# A fitted model's guesses for known or invented materials (not simulated directly)

| Crystal | Space group | Functional | Elastic tensor component C12 [GPa] |
|---|---|---|---|
| Sc2RuGaC | P4/mmm | ML-r²SCAN | 43 |
| Rb2SiP4O13 | P-1 | ML-r²SCAN | 17 |
| Mg4PdBi | P4/mmm | ML-r²SCAN | 34 |
| Hf3Zr3CrSb2 | P-62m | ML-r²SCAN | 80 |
| Li4La24AlZn3 | P-3m1 | ML-r²SCAN | 17 |
| Ti5Re11 | Pm-3m | ML-r²SCAN | 200 |
| Rb2Ce2PuS6 | C2/m | ML-r2SCAN+rVV10 | 25 |
| B2H2N6 | P2_1/c | ML-r2SCAN+rVV10 | 18 |
| CsNa2AuO2 | Pnma | ML-r²SCAN | 25 |
| MgPtGa | Pnma | ML-r²SCAN | 92 |
| Zr6InSnGe2 | P-4 | ML-r²SCAN | 78 |
| CrPd12Cu3 | P4/mmm | ML-r²SCAN | 156 |
| Rb7Ta(SeO4)6 | R-3 | ML-r²SCAN | 13 |
| Lu4Mg10Al6O25 | Cmcm | ML-r²SCAN | 97 |
| Mg7Nb10Zn2In | Cmm2 | ML-r²SCAN | 63 |
| MgCuPt4As | P4/mmm | ML-r²SCAN | 159 |
| Nb12Al3Ge3Mo5 | Cmmm | ML-r²SCAN | 136 |
| SrCa3Ge2 | Pmc21 | ML-r²SCAN | 23 |
| Sc16Co3Ge3RuPt9 | Imm2 | ML-r²SCAN | 92 |
| PdAu5Zn6 | Immm | ML-r²SCAN | 137 |
| Pd3Se2Cl2 | I213 | ML-r2SCAN+rVV10 | 31 |
| La5SbO4 | I4/mmm | ML-r2SCAN+rVV10 | 82 |
| Li6CrI12 | R-3 | ML-r²SCAN | 12 |
| Hf7Mg5Ga3Ru6Rh15 | P6_3/mmc | ML-r²SCAN | 144 |